Estimates for ideal, clean interfaces

Q: What does ML-r²SCAN+rVV10 give for P-3m1 Ta2C(0001) on R-3 CaSnO3(01-12) (remark: this method failed a lab check: work of separation)?
A: The interface separation energy is 2.8 J m-2.